Surrogate-model predictions

| Compound | Theory | Remark | Work of separation [J/m²] |
|---|---|---|---|
| Pb (001)/brookite-type TiO2 (001) stack | ML-r²SCAN+rVV10 | this method failed a lab check: a work of adhesion's change between two substrates | 0.4 |
| Ti2GaN (10-11) on top of TiSi2 (021) (Cmcm) | ML-r²SCAN+rVV10 | - | 2.6 |
| NbAs (103) on top of Li2Te (111) | ML-r²SCAN+rVV10 | this method failed a lab check: work of separation | 0.6 |
| YZn (100) on top of Fe2O3 (10-11) | ML-r²SCAN+rVV10 | this method failed a lab check: work of separation | 3.9 |